Estimates, from a fitted model

# ML-estimated room-temperature thermal conductivity [W/(cm K)]; ML-estimated bulk modulus [GPa]
ScFeP = 0.069 140
Eu4P2O11 = 0.050 133
Cs2LiTaSe4 = 0.0067 14.4
NaBiSO = 0.012 46.1
Ba7Sb6P2Zn2In2 = 0.009 36.4
Pr2Ge2O7 (space group P41) = 0.019 126
LiTbO2 = 0.038 108
monoclinic Sr2GeP2 (space group P2_1/c, monoclinic) = 0.018 51
monoclinic PbBr4 (lead tetrabromide) (space group P2_1/c, monoclinic) = 0.0050 11.5
Ba2NF = 0.011 49.3
NdSeCl = 0.014 65
Ge3NiS6 = 0.030 31.9
Zr1.12Rh0.98In0.828Sn0.072 = 0.069 138
CsSiBiTe4 = 0.0040 14.7
ZnSnSe3 = 0.016 31.7
BaGa3.7Al0.3Se7 = 0.0058 40.3